Fm-3m Ar(100) on R-3m BaTiF6(10-10) was studied in ML-r2SCAN+rVV10 with HSE06 band edges, where its band offset VBM(film) − VBM(substrate) equals -0.4 eV.

Within ML-r2SCAN with hybrid band edges, a La$_{0.7}$Ga$_{0.3}$O$_{1.5}$/WSe$_2$ monolayer stack (remark: a learned potential made the glass; this method failed a lab check) is found to have a conduction band offset (insulator relative to the semiconductor) of 2.6 eV.

Mg$_2$Ge (I4/mcm) was studied in ML-DFT (r2SCAN), where its orientation-averaged linear expansion coefficient α(300 K) equals 18 ppm/°C.

Zr3PtB2Al3 (P-62m) was studied in ML-DFT (r2SCAN), where its electron-phonon resistivity at 300 K equals 43 μΩ-cm.

Within an ML model of a dielectric-dependent hybrid with spin–orbit coupling, a β-AlIn$_x$Ga$_{1-x}$O$_3$ (x = 0.5)/β-Al$_{1.5}$In$_{0.25}$Ga$_{0.25}$O$_3$ heterostructure grown on β-Al$_{1.25}$Ga$_{0.75}$O$_3$(001) (remark: this method failed a lab check) is found to have a band offset CBM(second layer) − CBM(first layer) of 0.9 eV.

Ba$_2$LaCu$_6$ (P6/mmm) was studied in ML-PBEsol with spin–orbit coupling, where its electron-phonon resistivity at 300 K equals 28 μΩ-cm.

CoPd$_5$Se$_4$ (P2/m) was studied in ML-DFT (r2SCAN), where its G equals 34 GPa.

C$_{12}$H$_8$O$_4$ (P-1) was studied in ML-hybrid DFT (HSE06), where its estimated bandgap equals 3.4 eV.

Within ML-DFT (r2SCAN), ZrTiGe$_{14}$O$_{32}$ (P3) is found to have a clamped-ion permittivity ε$_∞$ computed with the r2SCAN functional of 3.8.

Within ML-DFT (r2SCAN), amorphous Y$_{15.2}$Hf$_{7.4}$Zr$_{7.4}$B$_7$O$_{63}$ (remark: a learned potential made the glass) is found to have a DC dielectric constant of 18.

Y$_3$Ga$_3$AlGe$_2$ (P-62m) was studied in ML-DFT-PBEsol, where its electron-phonon resistivity at 300 K equals 49 μΩ-cm.

amorphous Al$_{31.8}$Sr$_{15}$O$_{34}$N$_{19.1}$ was studied in an ML model of a learned potential, where its mass density (ρ) equals 3.6 g cm⁻³.

Be(0001) on HfN(110) (rock salt structure) was studied in ML-r2SCAN+rVV10 (remark: this method failed a lab check), where its ideal work of separation equals 3.2 J m⁻².

Within ML-hybrid DFT (HSE06), La$_2$OTe$_2$(0 1 0) (Pnma) (from the bulk band edges) is found to have an ionization potential of 5.1 eV.

the Ru$_2$P–β-Ga$_2$O$_3$(001) interface was studied in ML-DFT (r2SCAN), where its energy per unit interface area equals 1.7 J m⁻².

BiTl(BO$_3$)$_2$(1 1 0) (C2) was studied in ML-DFT (r2SCAN), where its E$_{surf}$ equals 0.6 J m⁻².

Within ML-r2SCAN with hybrid band edges, a Sc$_{0.5}$Zr$_{0.5}$O$_{1.5}$N$_{0.17}$/4H-SiC stack (remark: a learned potential made the glass; this method failed a lab check) is found to have a conduction band offset (insulator relative to the semiconductor) of 0.2 eV.

Co(0001) deposited on anti-CdI2-structured Nb$_2$C(01−12) was studied in ML-r2SCAN+rVV10 (remark: this method failed a lab check), where its ideal work of separation equals 3.7 J m⁻².

Within ML-DFT (r2SCAN), Tb$_3$Mo$_2$S (Immm) is found to have a bulk elastic modulus of 90 GPa.

Within ML-r2SCAN+U, Ba$_3$HfV$_2$O$_9$ (C2) (remark: without LO-TO splitting) is found to have a highest optical phonon frequency at Γ of 782 cm^-1.

amorphous SiO2/HfO2 with an oxide layer of In, at 10.9×10¹⁴ cations/cm² was studied in ML-DFT (r2SCAN) (remark: a learned potential made the glass; this method failed a lab check; the HfO2 is largely crystalline), where its ΔV$_{th}$ equals -0.17 V.

β-Al0.25In0.25Ga1.5O3/β-In0.5Ga1.5O3 on β-Al0.25Ga1.75O3(001) was studied in an ML model of a dielectric-dependent hybrid with spin–orbit coupling (remark: this method failed a lab check), where its band offset CBM(second layer) − CBM(first layer) equals -0.4 eV.

Within ML-DFT (r2SCAN), Cu$_2$P (Fm-3m) is found to have a G of 42 GPa.

Within ML-DFT (r2SCAN), Dy$_2$O$_3$ (C2/m) is found to have an isotopically pure average lattice thermal conductivity at room temperature (r2SCAN, BTE) of 4 W/(m·K).